formula & space group & case & method & remark & result \\
\hline
Zn₂MgSrRbP₃ & P3m1 & - & ML-r²SCAN+rVV10 & - & estimated electronic band gap 1.24 eV \\
YNi on AlP(001) & - & - & ML-r²SCAN with HSE06 band edges & this method failed a lab check & n-type Schottky barrier height 0.34 eV \\
Cs2SeF6 & P-3m1 & - & ML-HSE06 hybrid DFT & - & estimated electronic band gap 5.56 eV \\
Fm-3m InTe(110) on Pa-3 RuTe2(110) & - & - & ML-r²SCAN+rVV10 with HSE06 band edges & this method failed a lab check & n-type Schottky barrier height -0.29 eV \\
ZnBeS₂ & I4̄2d & - & ML-HSE06 hybrid DFT & - & optical permittivity ε_opt 5.07 \\
bilayer Bi₂Te₃ & - & - & ML-r²SCAN+rVV10 & this method failed a lab check & ideal work of separation 0.301 J/m^2 \\
ZnO & Cmce & (001) surface, from the bulk band edges & ML-HSE06 hybrid DFT & - & ionization potential (IP) 6.66 eV \\
Pnma PrScO3(100) on Pnnm FeAs2(101) & - & - & ML-r²SCAN+rVV10 with HSE06 band edges & 4f levels left out & valence band lineup (PrScO₃ measured from FeAs₂) -2.88 eV \\